Estimated by a model fitted to DFT

| compound | method | remark | ideal work of separation (W_sep) [J/m^2] |
|---|---|---|---|
| P2/c YTaO4(010) on P63/mmc Al5C3N(0001) | ML-estimated r²SCAN+rVV10 | - | 0.72 |
| Fm-3m HoTe(100) on I41/a SrZnF4(001) | ML-estimated r²SCAN+rVV10 | this method failed a lab check: work of separation | 1.05 |
| P63/mcm Hf5Ge3(10-11) on a P63/mmc Ti2InN(10-10) substrate | ML-estimated r²SCAN+rVV10 | - | 2.01 |
| P63/mmc Ta4AlC3(0001) on a R-3m Bi2Te3(0001) substrate | ML-estimated r²SCAN+rVV10 | this method failed a lab check: work of separation | 2.1 |